Estimates, from a fitted model

Columns: ML-estimated fundamental band gap [eV]; ML-estimated enthalpy of formation [eV/atom]; ML-estimated temperature of fusion [K]; ML-estimated Debye temperature [K]; ML-estimated bulk modulus [GPa]
K₂Gd₃Se₆Au = 1.94 -1.72 1448 196 43
In0.6Ga0.5As0.5P0.4 = 1.20 -0.37 1162 289 70
EuYFe2O6 = 1.79 -2.78 1977 480 160
PdGeS = 0.79 -0.53 1205 354 120
TeS₂.₂₅O₀.₇₅ = 1.98 -0.31 542 177 15
SrLi₄Y₀.₀₅B₁.₉₅Se₆ = 2.87 -1.10 966 212 25
Sm0.95Tb0.05BSb2O8 = 3.47 -2.37 1594 414 120
K₂Dy₂Ti₂.₉₁Ge₀.₀₉O₁₀ = 3.39 -3.29 1782 496 140
SnAs₂Se₆ = 1.36 -0.20 718 174 23
F-43m In₀.₇₄Ga₀.₂₆As = 0.54 -0.31 1185 259 62
CdSe0.58S0.42 = 1.92 -0.75 1520 195 56
Ca2In0.8Fe0.2O3Br = 2.86 -2.62 1705 352 80
CdAsClO₂ = 3.66 -1.35 895 242 46
KTa₃(TeS₆)₂ = 1.60 -0.74 1069 201 28
Na2Sn1.88Si0.12Hg3S8 = 2.48 -0.60 874 167 27
ErH₄I₃O₁₁ = 4.12 -1.02 674 252 34
Ge₂Te₃ = 1.02 -0.12 686 149 24
CsLaSe3 = 1.89 -1.64 1235 172 28
LiNb₀.₃₄Ta₀.₆₆O₃ = 4.08 -2.90 1658 501 130
CdIBr = 3.78 -0.88 772 132 19
La0.44Ti1.56O2.28N0.66 = 0.66 -3.00 2217 579 180
CsRbP1.98As0.02Se8 = 2.25 -0.57 737 142 13
Ag₃InP₁.₈As₀.₂O₈ = 3.14 -1.69 1140 303 90
Sn₀.₈₂Co₀.₁₈O₂ = 3.10 -1.83 1786 523 200
K4MoHgSn2S10 = 2.18 -0.87 899 180 19
In2AgI2S7Bi3 = 1.56 -0.47 997 179 35
CuAlSnSe₄ = 1.43 -0.64 1152 231 40
diphosphorus trisulfide = 3.11 -0.25 576 226 14
K₂Nd₂Ge₃O₁₀ = 4.58 -2.62 1521 413 90
AgZn2AlTe3.92S0.08 = 1.98 -0.51 1236 205 47
KLaMgS3 = 3.68 -1.98 1511 266 35
CsBa₁.₆Sr₀.₄Nb₃O₁₀ = 3.31 -3.04 1679 367 90